A fitted model's guesses for materials that may not exist (not first-principles results)

W3In2N (space group No. 213), vacancy-mediated indium self-diffusion, path: the easiest by ML-r2SCAN on a learned potential's paths → Em 0.8 eV
ZrC/4H-SiC(0001) by ML-DFT (r2SCAN) → areal energy density of the interface 1.9 J/m2
a-ZrN (atomic ratio Zr:N = 49:51, 2.332 g/cm3) by ML-r2SCAN+rVV10 (remark: a learned potential made the glass) → energy of formation -1.7 eV per atom
a-ScGaGeSe (atomic ratio Sc:Ga:Ge:Se = 6:5:10:79) by ML-r2SCAN+D3 (remark: a learned potential made the glass) → ΔEf -0.2 eV per atom
YBiThTe2 (space group No. 160) by ML-r2SCAN+rVV10 → predicted energy band gap 0.6 eV
Sr3Ga4Pd14Rh6 (space group No. 146) by ML-DFT (r2SCAN) → bulk modulus K 137 GPa
Hf5Sn8Mo2W6 (space group No. 123) by ML-DFT (r2SCAN) → elastic shear modulus 74 GPa
CaCuScTe2S (space group No. 63) by ML-DFT (r2SCAN) → electron effective mass 0.6 m_e